Estimates, from a fitted model

ML-estimated band gap [eV]
TlBSe2: 1.80
Ba$_{0.65}$Zn$_{0.35}$SeO$_{3}$: 4.68
CsNb$_{0.85}$Ta$_{0.15}$WO$_{6}$: 3.41
TaLiZn6SeS8: 2.67
H3C4NO4: 3.27
CeScN$_{3}$: 1.73
Cs$_{4}$I$_{12}$Pd$_{3}$Pb: 1.17
Ag7NbO6: 1.81
Cs4BiP3S7: 2.09
LuV$_{2}$BiO$_{8}$: 2.59
La$_{2}$Mn$_{2}$AlP$_{5}$O$_{11}$: 3.39
Cs$_{2}$Zn(CO$_{3}$)$_{2}$: 5.65
Ca$_{2}$O$_{6}$SSr: 5.98
Bi2Te0.96Se2.04: 0.24
Cu0.8Al1.2Se1.9: 2.58
Zn$_{0.12}$Be$_{0.88}$Se: 3.89
Ba$_{0.8}$Sr$_{0.2}$ZrO$_{3}$: 4.96
Ga$_{2}$Ag$_{2}$SnTe$_{4}$Se$_{2}$: 0.94
Ag$_{0.99}$Au$_{0.01}$CrSe$_{2}$ [R3m]: 0.50
Co3P2Br13Cl3: 2.92
Tb$_{0.8}$Yb$_{0.2}$FeO$_{3}$: 1.97
CdN$_{2}$: 2.19
Sr0.96Eu0.04S [Fm-3m]: 3.53
Rb$_{0.92}$Ba$_{0.08}$VCu$_{2}$S$_{4}$: 1.49
Ag$_{2}$BaO$_{4}$Sn: 2.10
K$_{3}$NbS$_{4}$ [Pnma]: 3.14
Sr$_{3}$P$_{3}$IO$_{10}$: 5.93
Li$_{3}$NbS$_{4}$: 3.12
Sc(GaS$_{2}$)$_{3}$: 2.56
NaNd(PS3)2 [P21/c]: 2.77
Ga$_{2}$Ag$_{2}$Er$_{2}$S$_{3}$Br$_{8}$: 2.93
FeSi$_{4}$N$_{6}$: 3.17